1. Sn₃As₄ in P4̄3m: ML-r2SCAN piezoelectric coefficient d33 maximized over crystal orientation 4.1 pC/N
2. Cr₄FeMnO₈ in Cm: ML-r²SCAN+U and HSE06 piezoelectric coefficient d33 maximized over crystal orientation 0.9 pC/N